Estimated by a model fitted to DFT

According to ML-predicted HSE06, interstitially diffusing B, q = -1 in Y2O3 (Ia-3) (bixbyite) has a migration enthalpy of 1.93 eV. At the surrogate HSE06 level, one H atom in an interstitial position and one La atom in place of a host Mg atom on neighbouring sites in rock-salt MgO shows a binding energy of the pair in charge state 0 of 0.92 eV. At the ML-HSE06 level, a nearest-neighbor pair of a Si atom occupying an Al site and substitutional In on the Al sublattice in wurtzite AlN (P63mc) shows a binding energy (positive if they attract) (In_Al(0) + Si_Al(+1) → In_Al–Si_Al(+1)) of 0.07 eV. At the surrogate HSE06 level, Ca in place of one Hf atom paired with a Na_i interstitial in monoclinic HfO2 (P21/c) (remark: shallow levels aren't counted) shows a +1/-1 level, VBM-referenced of 0.96 eV. At the estimated HSE06 level, the 1NN complex of S at a site normally held by O with the Ga_Be substitutional defect in wurtzite BeO shows a binding energy (positive if they attract) (between neutral defects) of 0.82 eV. At the ML-predicted HSE06 level, Zn on Si's site next to interstitial vanadium (V, which isn't a vacancy) in diamond cubic Si (Fd-3m) (remark: shallow levels aren't counted) shows a transition level above valence band (+1/0) of 0.44 eV. At the surrogate HSE06 level, a nearest-neighbor pair of Mg at an Al site and Ba substituting for Al in alpha-Al2O3 (remark: shallow levels aren't counted) shows a position of the +1/0 level above the VBM of 0.88 eV. According to ML-estimated HSE06, La on Ga's site next to Se on N's site in wurtzite GaN has a binding energy (positive if they attract) (Fermi level at mid-gap) of -0.12 eV. At the surrogate HSE06 level, S on the O site next to a H atom at an interstitial site in hexagonal La2O3 (P-3m1) shows an association energy for S_O(0) + H_i(-1) → S_O–H_i(-1) of 0.27 eV. According to ML-HSE06, W on the Zr site beside La substituting for Zr in monoclinic ZrO2 (P21/c) (remark: shallow levels aren't counted) has a ε(+1/0) above the valence band maximum of 3.17 eV. At the ML-estimated HSE06 level, a nearest-neighbor pair of Ni substituting for Ti and Al substituting for Ti in rutile TiO2 (remark: shallow levels aren't counted) shows a -1/-3 thermodynamic level (from VBM) of 1.06 eV. According to surrogate HSE06, Be at a site normally held by Ga and Cd occupying one Ga site on neighbouring sites in zinc-blende GaP (F-43m) has an equilibrium binding energy at mid-gap of -0.29 eV. At the surrogate HSE06 level, interstitial Cu in the +2 charge state in wurtzite ZnO shows a migration enthalpy of 0.7 eV. According to ML-predicted r2SCAN, vacancy-assisted F on S sites (with V_S), q = +1 in ZnS (zinc-blende) has a migration enthalpy of 2.49 eV. At the ML-estimated HSE06 level, C substituting for Sn and the Li_Sn substitutional defect side by side in rutile SnO2 (P42/mnm) shows a fixed-charge binding energy for C_Sn(+1) + Li_Sn(+1) → C_Sn–Li_Sn(+2) of 1.64 eV. According to ML-r2SCAN, Ga on N moving with a neighbouring V_N [+1] in Si3N4 (β-phase) has a long-range migration barrier of 4.32 eV. According to surrogate HSE06, the nearest-neighbour configuration of a single Ta atom replacing Ti and an extra H atom between lattice sites in antiferrodistortive SrTiO3 has a binding energy (positive if they attract) (between neutral defects) of -0.16 eV. According to ML-estimated HSE06, the nearest-neighbour configuration of substitutional As on the O site and the As-on-Cu substitution in cuprite Cu2O has a binding energy (Fermi level at the conduction band's bottom) of 0.58 eV. According to surrogate HSE06, the -2 state of Ge(i) in InP (zinc-blende) has a hopping barrier for long-range diffusion of 1.16 eV. According to ML-estimated HSE06, the Si-on-Hf substitution next to an extra F atom between lattice sites in Hf0.5Zr0.5O2 in hafnia's polar orthorhombic form, with Hf and Zr in alternate (001) planes has a binding energy in the neutral charge state of 0.82 eV. According to ML-predicted HSE06, P_i in charge state +3 in 3C-SiC has a long-range migration barrier of 2.92 eV. At the ML-estimated r2SCAN level, P_int carrying total charge +1 in WSe2 (bulk 2H) shows a migration enthalpy of 1.07 eV. At the surrogate HSE06 level, the first-neighbour pair formed by an extra Co atom between lattice sites and the Zr-on-Ga substitution in β-Ga2O3 shows a binding energy (positive if they attract) (between neutral defects) of -0.42 eV. At the ML-predicted HSE06 level, a complex of an interstitial Cl atom and the C_As substitutional defect at nearest-neighbour separation in zinc-blende GaAs shows a binding energy (positive if they attract) (C_As(-1) + Cl_i(-1) → C_As–Cl_i(-2)) of -0.02 eV.